Output of a DFT surrogate for materials that may not exist (not first-principles results)

KSbO₃/NaTaO₃ heterostructure grown on LaAl₀.₇₅Sc₀.₂₅O₃(001) by an ML model of a dielectric-dependent hybrid + spin-orbit coupling (remark: this method failed a lab check) -> electron barrier from the first layer into the second 2.92 eV
Pb₀.₅Ca₀.₅HfO₃/Pb₀.₅Sr₀.₅TiO₃ heterostructure grown on Sr₀.₅Pb₀.₅TiO₃(001) by an ML model of a dielectric-dependent hybrid + spin-orbit coupling (remark: this method failed a lab check) -> electron barrier from the first layer into the second -1.86 eV
PbTiO₃/BaGe₀.₅Sn₀.₅O₃ heterostructure grown on CaZr₀.₅Ge₀.₅O₃(001) by an ML model of a dielectric-dependent hybrid + spin-orbit coupling (remark: this method failed a lab check) -> electron barrier from the first layer into the second -1.55 eV
SrGeO₃/NaSbO₃ heterostructure grown on SrTiO₃(001) by an ML model of a dielectric-dependent hybrid + spin-orbit coupling (remark: this method failed a lab check) -> electron barrier from the first layer into the second 0.26 eV
BaHf0.5Ge0.5O3/BaSn0.5Ti0.5O3 on Ca0.5Pb0.5Zr0.75Ti0.25O3(001) by an ML model of a dielectric-dependent hybrid + spin-orbit coupling (remark: this method failed a lab check) -> electron barrier from the first layer into the second -1.37 eV
YScO3/Sr0.5Ca0.5Zr0.5Ti0.5O3 on LaGaO3(001) by an ML model of a dielectric-dependent hybrid + spin-orbit coupling (remark: this method failed a lab check) -> electron barrier from the first layer into the second -2.38 eV
SrGeO₃/Pb₀.₅Sr₀.₅ZrO₃ heterostructure grown on La₀.₅Bi₀.₅Al₀.₅Sc₀.₅O₃(001) by an ML model of a dielectric-dependent hybrid + spin-orbit coupling (remark: this method failed a lab check) -> electron barrier from the first layer into the second 2.61 eV
La0.5Bi0.5InO3/PbSnO3 on PbHfO3(001) by an ML model of a dielectric-dependent hybrid + spin-orbit coupling (remark: this method failed a lab check) -> electron barrier from the first layer into the second -1.07 eV
AgNbO3/BaHf0.75Ti0.25O3 on KTa0.75Nb0.25O3(001) by an ML model of a dielectric-dependent hybrid + spin-orbit coupling (remark: this method failed a lab check) -> electron barrier from the first layer into the second 1.33 eV
β-Ga₁.₂₅Al₀.₇₅O₃/β-Al₁.₅In₀.₂₅Ga₀.₂₅O₃ heterostructure grown on β-Al₀.₅In₀.₂₅Ga₁.₂₅O₃(010) by an ML model of a dielectric-dependent hybrid + spin-orbit coupling (remark: this method failed a lab check) -> electron barrier from the first layer into the second 0.20 eV
KTaO3/Sr0.5Ca0.5Sn0.25Ti0.75O3 on SrTiO3(001) by an ML model of a dielectric-dependent hybrid + spin-orbit coupling (remark: this method failed a lab check) -> electron barrier from the first layer into the second 0.29 eV
β-In0.5Ga1.5O3/β-Al0.25In0.25Ga1.5O3 on β-Ga2O3(001) by an ML model of a dielectric-dependent hybrid + spin-orbit coupling (remark: this method failed a lab check) -> electron barrier from the first layer into the second 0.35 eV
β-Al0.25In0.5Ga1.25O3/β-Al1.25In0.5Ga0.25O3 on β-Al0.75In0.25GaO3(001) by an ML model of a dielectric-dependent hybrid + spin-orbit coupling (remark: this method failed a lab check) -> electron barrier from the first layer into the second 0.62 eV
BiAl0.75Sc0.25O3/KTa0.5Nb0.5O3 on KNb0.25Sb0.75O3(001) by an ML model of a dielectric-dependent hybrid + spin-orbit coupling (remark: this method failed a lab check) -> electron barrier from the first layer into the second -0.35 eV
β-Al₁.₂₅In₀.₅Ga₀.₂₅O₃/β-Al₀.₅In₀.₂₅Ga₁.₂₅O₃ heterostructure grown on β-In₀.₂₅Ga₁.₇₅O₃(010) by an ML model of a dielectric-dependent hybrid + spin-orbit coupling (remark: this method failed a lab check) -> electron barrier from the first layer into the second -0.21 eV
LaIn₀.₅Al₀.₅O₃/KTaO₃ heterostructure grown on BaTiO₃(001) by an ML model of a dielectric-dependent hybrid + spin-orbit coupling (remark: this method failed a lab check) -> electron barrier from the first layer into the second -2.52 eV